Estimates, from a fitted model

# ML-estimated fundamental band gap [eV]; ML-estimated shear modulus G [GPa]; ML-estimated melting point T_m [K]; ML-estimated highest phonon frequency ω_max [cm⁻¹]; ML-estimated Young modulus [GPa]
La3Ta2N5O2, 1.75 90 2100 804 239
Na₀.₅Cs₀.₅SnI₃, 1.51 6.9 630 127 17.9
LiY₂InTe₃O₁₂, 3.91 42 1400 790 105
KYSe₂, 3.27 25 1700 198 62
CsSn0.75Ge0.25Br3, 1.90 8 720 160 21.1
ZnInAgTe3, 1.30 17 1100 189 44.8
Ca₂AsBrO₄, 4.93 31 1600 845 76
GdZnPPdO₂, 1.29 50 1600 606 129